{"compound": "Ac2MgTiTe6", "space_group": "P21/c", "system": "(102) surface", "method": "ML-r2SCAN+rVV10", "ionization potential [eV]": 4.99}
{"compound": "AgTaO3–CaZrO3 heterointerface on La0.5Bi0.5ScO3(001)", "method": "an ML model of a dielectric-dependent hybrid with spin–orbit coupling", "remark": "this method failed a lab check", "hole barrier from the first layer into the second [eV]": 1.03}